compound, space group, theory, high-frequency dielectric constant
rhombohedral W2Mg2SrBa3O12, "R3m, rhombohedral", ML-r2SCAN, 4.2